1. Ga8As7P (F-43m), Ge on As's site: ML-hybrid DFT (HSE06) (remark: further charges may be stable) transition level above valence band (0/-1) 0.06 eV
2. Li₂MnF₈ (lithium manganese fluoride) (C2/m, No. 12): ML-DFT (r2SCAN) hole mass 6.9 m_e
3. B4 Cl17 Fe4 La4 Rb2 (P1, No. 1): ML-DFT (r2SCAN) energy of formation -1.80 eV per atom
4. amorphous Ga₇Ge₄₃As₅₀: ML-r²SCAN+rVV10 (remark: a learned potential made the glass) density 5.13 g/cm³
5. Cs2NaAs3O9 (R3), (11-20) surface, from the bulk band edges: ML-DFT (r2SCAN) ionization potential 7.18 eV
6. Ga₀.₇₅In₀.₂₅P/Al₀.₈₁₂₅Ga₀.₁₈₇₅As₀.₃₁₂₅P₀.₆₈₇₅, coherently strained to (001)-oriented GaAs: ML-HSE06 + SOC (remark: this method failed a lab check) electron barrier from the first layer into the second -0.34 eV
7. β-Ga₁.₂₅Al₀.₇₅O₃/β-In₀.₅Al₁.₅O₃, coherently strained to (010)-oriented β-Al₀.₂₅Ga₁.₇₅O₃: an ML model of a dielectric-dependent hybrid + SOC (remark: this method failed a lab check) hole barrier from the first layer into the second 0.26 eV
8. Ir(001)/ZnTiO₃(0001) (ilmenite type): ML-r²SCAN+rVV10 (remark: this method failed a lab check) work of separation 1.34 J/m²
9. Bi2MgO6 (P42/mnm), P on O's site: ML-r²SCAN with HSE06 band edges (remark: further charges may be stable) transition level above valence band (+1/0) 1.37 eV
10. C₄H₁₂N₄O₆ (C2/c, No. 15): ML-DFT (r2SCAN) shear modulus 8.4 GPa
11. C1 Sc3 Se1 (100) (P2₁/m, No. 11): ML-DFT (r2SCAN) work function 3.46 eV
12. Ca1 H2 O2 (P2₁2₁2₁, No. 19): ML-hybrid DFT (HSE06) predicted band gap 6.49 eV
13. ZrC on diamond(110): ML-r²SCAN with HSE06 band edges (remark: this method failed a lab check) electron barrier 4.23 eV
14. intermetallic HoCaCu (011) (Imma, No. 74): ML-DFT (r2SCAN) adsorption energy of NH3 by r2SCAN -0.91 eV
15. amorphous Ge18As13S69: ML-r²SCAN+D3 (remark: a learned potential made the glass) predicted gap without tail states 2.40 eV
16. intermetallic MgPd₂Sn₂ (113) (Pmmn, No. 59): ML-DFT (r2SCAN) work function 4.31 eV
17. ErTiSi (erbium titanium silicide) (P4/nmm, No. 129): ML-DFT (r2SCAN) shear modulus 60 GPa
18. NdMoN₃ (neodymium molybdenum nitride) (R3c, No. 161), (112̄0) face, from the bulk band edges: ML-hybrid DFT (HSE06) (remark: 4f levels left out) ionization potential 6.08 eV
19. Sn14GeRu2O34 (Pbcm): ML-DFT (r2SCAN) mean lattice thermal conductivity with one isotope of each element at 300 K by the Boltzmann equation in r2SCAN 24.1 W/(m K)
20. Fm-3m ZrN(100) on P63/mcm Hf5Si3(10-10): ML-r²SCAN+rVV10 (remark: this method failed a lab check) work of separation 2.91 J/m²
21. intermetallic InCu₃ (P6₃/mmc, No. 194): ML-DFT (r2SCAN) plasma frequency 7.98 eV
22. phosphorene monolayer/VTe₂: ML-r²SCAN+rVV10 unrelaxed work of separation 0.30 J/m²
23. O7 Sb2 Sr2 (C2/m, No. 12): ML-DFT (r2SCAN) (remark: without LO-TO splitting) top optical phonon 809 cm⁻¹
24. Br1 Cl6 K2 U1 (P1, No. 1): ML-r²SCAN+U+rVV10 hole mass 16.7 m_e